Co2FeAl (110)/CaAg (111) junction
functional: ML-r2SCAN+rVV10
ΔΦ (film relative to the substrate): 1.66 eV

Ru (10-11)/HoS (100) junction
functional: ML-r2SCAN+rVV10
ΔΦ (film relative to the substrate): 2.64 eV

P-62m Pd2Ge(10-11) on Pmmn Cu3Al(100)
functional: ML-r2SCAN+rVV10
ΔΦ (film relative to the substrate): -0.13 eV

MoP2 (021)/Co2FeAl (110) junction
functional: ML-r2SCAN+rVV10
ΔΦ (film relative to the substrate): 0.12 eV

Nb2Se3 (10-1)/TmAu (110) junction
functional: ML-r2SCAN+rVV10
ΔΦ (film relative to the substrate): 1.27 eV

ZrSiSe (001)/Ti2InN (10-10) junction
functional: ML-r2SCAN+rVV10
ΔΦ (film relative to the substrate): 0.99 eV

CoSn2 (101)/WC (10-11) junction, lattice match 3
functional: ML-r2SCAN+rVV10
ΔΦ (film relative to the substrate): 0.16 eV

P63/mmc Er(0001) on R-3m Bi(0001)
functional: ML-r2SCAN+rVV10
ΔΦ (film relative to the substrate): -0.76 eV

LuMg (110)/Ni (111) junction
functional: ML-r2SCAN+rVV10
ΔΦ (film relative to the substrate): -1.13 eV

ZrAl3 (001)/TiSi (210) junction
functional: ML-r2SCAN+rVV10
ΔΦ (film relative to the substrate): -0.20 eV

RuO2 (110)/VC (100) [Fm-3m] junction, lattice match 2
functional: ML-r2SCAN+rVV10
ΔΦ (film relative to the substrate): 1.36 eV

CuAu (001)/BaAg5 (10-10) junction
functional: ML-r2SCAN+rVV10
ΔΦ (film relative to the substrate): 0.63 eV